NbTi2O5 in C2/m, no. 12 by ML-r²SCAN+U → effective hole mass for density of states calculations 5.7 mₑ